{"compound": "Sc2SbTe5", "space_group": "I4/mmm", "method": "ML-r2SCAN+rVV10", "plasma frequency [eV]": 3.7}